According to ML-r2SCAN+rVV10 with HSE06 band edges, La on Sb's site in Al4SbAs3 (P-43m) (in the growth that favours it most) (remark: further charges may be stable) has an E_f(q = 0, E_F = E_VBM) of 3.56 eV.

According to ML-r2SCAN+rVV10 with HSE06 band edges, Sn on Te's site in Te (P3121) (in the growth that favours it most) (remark: further charges may be stable) has an E_f(q = 0, E_F = E_VBM) of 0.84 eV.